Formula; Space group; Method; Result
Ca₂H₃O₆Ta; P-62m; ML-r2SCAN; largest shear d 14.0 pC/N
Ag₂PtZr; P-1; ML-r2SCAN; reflectance (550 nm) 50.7 %